Calculated results with some random noise added

Formula & Symmetry & Case & Theory & Remark & Result \\
\hline
WSe2 & P63/mmc & N migration by the vacancy mechanism, bulk 2H, on Se's site, paired with a vacancy of Se, charge -1 & approximate DFT (r2SCAN) & - & migration barrier within the (0 0 1) plane 2.54 eV \\
diamond-cubic germanium & Fd-3m, no. 227 & V_Ge-mediated Sn_Ge diffusion, q=-1, unpaired electrons: 1 & approximate DFT (r2SCAN) & At the lowest form or the saddle a carrier is only weakly bound, and spreads over much of the supercell; The program warned of excitonic_instability at the lowest form or on the highest hop, so an electronic state may not be the lowest & 3D migration barrier 0.77 eV \\